compound & symmetry & method & spectral reflectance R(λ) at 450 nm [%] \\
\hline
Ca$_3$Ba$_2$Si$_7$ & P$\bar{6}$2m, No. 189 & ML-r2SCAN & 43.0 \\
LaZr3NbAg2Sn2 & P3m1 & ML-r2SCAN & 50.4 \\
Ni5SnTe & P4/mmm & ML-r2SCAN & 43.8 \\
Al$_2$RhLa & P$\bar{6}$2m, No. 189 & ML-r2SCAN & 49.6 \\
ZrRhO$_4$ & Cmmm, No. 65 & ML-r2SCAN & 22.8 \\
Ru2GaAlGe & I4mm & ML-r2SCAN & 46.8 \\
GaPt$_9$Y$_2$ & P4/mmm, No. 123 & ML-r2SCAN & 60.6 \\
Al$_3$Cu$_2$Mg$_2$ & C2/m, No. 12 & ML-r2SCAN & 69.8 \\
CaLa2In & P4/mmm & ML-r2SCAN & 53.6 \\
ZnNiNb & P6$_3$/mmc, No. 194 & ML-r2SCAN & 60.4 \\
PtMn$_3$ & Pmmm, No. 47 & ML-r2SCAN & 52.2 \\
CPb$_2$ & I4/mcm, No. 140 & ML-r2SCAN & 55.7 \\
In$_3$Ag$_{13}$ & Fd$\bar{3}$m, No. 227 & ML-r2SCAN & 71.0 \\
NiSc$_3$Sr$_4$ & I4/mmm, No. 139 & ML-r2SCAN & 48.4 \\
ZrLiGe & Pnma, No. 62 & ML-r2SCAN & 44.4 \\
NbTi$_5$Si$_4$ & P4/mmm, No. 123 & ML-r2SCAN & 48.7 \\
orthorhombic Nd₃SnSb & Cmmm & ML-r2SCAN+rVV10 & 42.7 \\
Mg6RhSe8 & Fm-3m & ML-r2SCAN & 22.3 \\
YAg5V7 & Imm2 & ML-r2SCAN & 54.4 \\
Rh$_4$RuY$_5$ & P4/mmm, No. 123 & ML-r2SCAN & 34.9 \\
PdSrSi & P$\bar{4}$m2, No. 115 & ML-r2SCAN & 44.0 \\
SnRhU & P$\bar{6}$2m, No. 189 & ML-r2SCAN & 49.4 \\
AuW$_4$Co$_6$Ga$_2$Nb$_5$ & Cmc2$_1$, No. 36 & ML-r2SCAN & 56.8 \\
YMn2GeSi & I4mm & ML-r2SCAN & 44.4 \\
Sb$_4$NbNi$_4$P$_4$ & I4/m, No. 87 & ML-r2SCAN & 54.4 \\
Au$_2$Pd$_{11}$GaMn & P4/mmm, No. 123 & ML-r2SCAN & 57.7 \\
SrSb$_2$Ga$_4$Al & P3m1, No. 156 & ML-r2SCAN & 57.4 \\
In$_2$PdSrO & P6$_3$mc, No. 186 & ML-r2SCAN & 40.2 \\
Y$_2$Ti$_5$Si$_5$Bi & P$\bar{4}$m2, No. 115 & ML-r2SCAN & 46.5 \\
Zr$_2$GaAu$_2$ & R$\bar{3}$m, No. 166 & ML-r2SCAN & 52.1 \\
PtSn$_4$NbLa$_2$ & Cmcm, No. 63 & ML-r2SCAN & 49.3 \\
Ir$_3$PdLa$_2$Ge$_4$ & P$\bar{4}$m2, No. 115 & ML-r2SCAN & 40.6 \\